Learned estimates of DFT results (not calculations):

Within ML-r2SCAN, Pt and Ta on each other's sites in MgTaPt2 (Pmm2) (charge: 0) is found to have a formation energy of a close antisite pair of 1.6 eV.
Ag and Ni on each other's sites in Y5NiAg4 (P4/mmm) (charge: 0) was studied in ML-r2SCAN, where its formation energy of a close antisite pair equals 0.1 eV.
Within ML-r2SCAN, Pd and Ti on each other's sites in TiPdGe (P-62m) (charge: 0) is found to have a formation energy of a close antisite pair of 1.4 eV.
Within ML-r²SCAN+U, one titanium and one indium atom with their lattice sites swapped in In₃Ti₂LaO₉ (P1̄) (charge: 0) is found to have a formation energy of a close antisite pair of 0.1 eV.